Calculated results with some random noise added

{"compound": "diamond-cubic Ge", "space_group": "Fd-3m", "system": "Si on Ge's site next to interstitial Li", "method": "approximate HSE06", "pair binding energy for neutral defects (> 0 is attractive) [eV]": 0.2}
{"compound": "zinc blende silicon carbide", "system": "carbon vacancy paired with an interstitial hydrogen atom", "method": "approximate HSE06", "pair binding energy for (V_{C}–H_{i})⁰ from V_{C}⁺ + H_{i}⁻ (> 0 is attractive) [eV]": 2.03}
{"compound": "molybdenite (molybdenum(IV) sulfide)", "space_group": "P63/mmc", "system": "carbon replacing sulfur paired with fluorine replacing sulfur", "method": "approximate HSE06", "pair binding energy for (C_{S}–F_{S})²⁻ from C_{S}⁻ + F_{S}⁻ (> 0 is attractive) [eV]": 0.9}
{"compound": "IGZO", "space_group": "P2/m", "system": "nitrogen replacing oxygen paired with nitrogen replacing oxygen, an ordered alloy", "method": "approximate HSE06", "pair binding energy for (N_{O}–N_{O})²⁻ from N_{O}⁻ + N_{O}⁻ (> 0 is attractive) [eV]": 0.29}
{"compound": "gallium(III) nitride", "system": "gallium vacancy paired with an interstitial hydrogen atom", "method": "approximate HSE06", "pair binding energy for (V_{Ga}–H_{i})⁰ from V_{Ga}⁻ + H_{i}⁺ (> 0 is attractive) [eV]": 3.8}
{"compound": "gallium(III) arsenide", "system": "beryllium replacing gallium paired with indium replacing gallium", "method": "approximate HSE06", "pair binding energy for neutral defects (> 0 is attractive) [eV]": -0.28}
{"compound": "diamond (carbon)", "system": "substitutional aluminum paired with substitutional germanium", "method": "approximate HSE06", "pair binding energy for Fermi level at the valence band maximum (> 0 is attractive) [eV]": 1.74}
{"compound": "aluminum nitride", "system": "germanium replacing aluminum paired with zinc replacing aluminum", "method": "approximate HSE06", "pair binding energy for (Ge_{Al}–Zn_{Al})⁰ from Ge_{Al}⁺ + Zn_{Al}⁻ (> 0 is attractive) [eV]": 0.54}
{"compound": "zinc blende SiGe", "system": "antimony replacing silicon paired with a silicon vacancy, an ordered alloy", "method": "approximate HSE06", "remark": "Sb_Si–v_Si(-2) can rearrange into a lower defect; Sb_Si–v_Si can rearrange into a lower defect", "pair binding energy for (Sb_{Si}–V_{Si})²⁻ from Sb_{Si}⁺ + V_{Si}³⁻ (> 0 is attractive) [eV]": 1.3}
{"compound": "zinc-blende GaP", "space_group": "F-43m", "system": "Mg on Ga's site next to a vacancy of Ga", "method": "approximate HSE06", "remark": "Mg_Ga–v_Ga can rearrange into a lower defect; v_Ga can rearrange into a lower defect", "pair binding energy for (Mg_{Ga}–V_{Ga})⁴⁻ from Mg_{Ga}⁻ + V_{Ga}³⁻ (> 0 is attractive) [eV]": -0.61}
{"compound": "monoclinic hafnium dioxide", "space_group": "P21/c", "system": "barium replacing hafnium paired with an oxygen vacancy", "method": "approximate HSE06", "remark": "the host may rearrange around Ba_Hf(0)", "pair binding energy for neutral defects (> 0 is attractive) [eV]": 7.02}
{"compound": "corundum (aluminium oxide)", "system": "germanium replacing aluminum paired with zinc replacing aluminum", "method": "approximate HSE06", "pair binding energy for (Ge_{Al}–Zn_{Al})²⁻ from Ge_{Al}⁻ + Zn_{Al}⁻ (> 0 is attractive) [eV]": -0.4}
{"compound": "zinc blende ZnS", "space_group": "F-43m", "system": "interstitial hydrogen atom paired with an interstitial hydrogen atom", "method": "approximate HSE06", "pair binding energy for Fermi level at the conduction band minimum (> 0 is attractive) [eV]": 0.42}
{"compound": "HfZrO4", "space_group": "Pc", "system": "W on Hf's site next to a vacancy of O, an ordered alloy", "method": "approximate HSE06", "pair binding energy for (W_{Hf}–V_{O})⁴⁺ from W_{Hf}²⁺ + V_{O}²⁺ (> 0 is attractive) [eV]": -0.2}
{"compound": "diamond cubic Si", "space_group": "Fd-3m", "system": "Bi on Si's site next to interstitial Si", "method": "approximate HSE06", "pair binding energy for neutral defects (> 0 is attractive) [eV]": 0.62}
{"compound": "cubic scandium(III) oxide", "system": "zirconium replacing scandium paired with an oxygen vacancy", "method": "approximate HSE06", "pair binding energy for (Zr_{Sc}–V_{O})⁻ from Zr_{Sc}⁻ + V_{O}⁰ (> 0 is attractive) [eV]": -0.07}
{"compound": "beta-gallia", "space_group": "C2/m", "system": "calcium replacing gallium paired with zirconium replacing gallium", "method": "approximate HSE06", "pair binding energy for (Ca_{Ga}–Zr_{Ga})⁺ from Ca_{Ga}⁰ + Zr_{Ga}⁺ (> 0 is attractive) [eV]": 0.07}
{"compound": "magnesia", "system": "titanium replacing magnesium paired with an oxygen vacancy", "method": "approximate HSE06", "pair binding energy for neutral defects (> 0 is attractive) [eV]": 0.37}
{"compound": "2H-tungsten disulphide", "system": "chlorine replacing sulfur paired with an interstitial hydrogen atom", "method": "approximate HSE06", "pair binding energy for (Cl_{S}–H_{i})⁰ from Cl_{S}⁰ + H_{i}⁰ (> 0 is attractive) [eV]": 1.35}
{"compound": "quartz (silicon dioxide)", "space_group": "P3221", "system": "gallium replacing silicon paired with gallium replacing silicon", "method": "approximate HSE06", "pair binding energy for (Ga_{Si}–Ga_{Si})⁰ from Ga_{Si}⁰ + Ga_{Si}⁰ (> 0 is attractive) [eV]": 1.1}
{"compound": "monoclinic zirconium oxide", "space_group": "P21/c", "system": "calcium replacing zirconium paired with hafnium replacing zirconium", "method": "approximate HSE06", "remark": "the host may rearrange around Ca_Zr–Hf_Zr(0); the host may rearrange around Ca_Zr(0)", "pair binding energy for neutral defects (> 0 is attractive) [eV]": 0.13}
{"compound": "α-quartz GeO2", "space_group": "P3121", "system": "Hf on Ge's site next to interstitial H", "method": "approximate HSE06", "remark": "the host may rearrange around Hf_Ge–H_i(-1); the host may rearrange around H_i(-1)", "pair binding energy for (Hf_{Ge}–H_{i})⁻ from Hf_{Ge}⁰ + H_{i}⁻ (> 0 is attractive) [eV]": 0.51}
{"compound": "cubic yttrium(III) oxide", "system": "calcium replacing yttrium paired with calcium replacing yttrium", "method": "approximate HSE06", "remark": "the host may rearrange around Ca_Y–Ca_Y(+1); the host may rearrange around Ca_Y(+1)", "pair binding energy for (Ca_{Y}–Ca_{Y})⁺ from Ca_{Y}⁰ + Ca_{Y}⁺ (> 0 is attractive) [eV]": 0.55}
{"compound": "cadmium telluride", "system": "indium replacing cadmium paired with a cadmium vacancy", "method": "approximate HSE06", "pair binding energy for (In_{Cd}–V_{Cd})⁺ from In_{Cd}⁺ + V_{Cd}⁰ (> 0 is attractive) [eV]": 0.49}
{"compound": "bixbyite indium sesquioxide", "space_group": "Ia-3", "system": "tungsten replacing indium paired with zinc replacing indium", "method": "approximate HSE06", "pair binding energy for neutral defects (> 0 is attractive) [eV]": 3.15}
{"compound": "BN", "space_group": "F-43m", "system": "Mg on B's site next to a vacancy of B", "method": "approximate HSE06", "remark": "Mg_B–v_B can rearrange into a lower defect", "pair binding energy for (Mg_{B}–V_{B})⁻ from Mg_{B}⁻ + V_{B}⁰ (> 0 is attractive) [eV]": 0.27}
{"compound": "zinc(II) selenide", "system": "aluminum replacing zinc paired with a selenium vacancy", "method": "approximate HSE06", "remark": "the host may rearrange around Al_Zn–v_Se(0)", "pair binding energy for neutral defects (> 0 is attractive) [eV]": 0.08}
{"compound": "tetragonal strontium titanium oxide", "space_group": "I4/mcm", "system": "magnesium replacing titanium paired with a strontium vacancy", "method": "approximate HSE06", "remark": "sensitive to the host's soft mode; the perfect host can distort, which the reference lacks; Mg_Ti–v_Sr(-4) may not be converged", "pair binding energy for (Mg_{Ti}–V_{Sr})⁴⁻ from Mg_{Ti}²⁻ + V_{Sr}²⁻ (> 0 is attractive) [eV]": -0.46}
{"compound": "Cu2O", "space_group": "Pn-3m", "system": "N on O's site next to a vacancy of Cu", "method": "approximate HSE06", "remark": "the host may rearrange around v_Cu(0)", "pair binding energy for (N_{O}–V_{Cu})⁰ from N_{O}⁰ + V_{Cu}⁰ (> 0 is attractive) [eV]": 0.47}
{"compound": "alpha-stannous oxide", "space_group": "P4/nmm", "system": "sodium replacing tin paired with an oxygen vacancy", "method": "approximate HSE06", "pair binding energy for neutral defects (> 0 is attractive) [eV]": 0.37}